At the ML-GGA-PBEsol level, Ca₂Ba₃₀Ti₃ (space group P-6) shows a bulk elastic modulus of 10.6 GPa.